Neural-network predictions for materials that may not exist (not simulated directly)

We ran ML-HSE06 on orthorhombic Ho2Mo6O25Te2 [P2_12_12_1, no. 19] and found that its ε_inf is 3.73.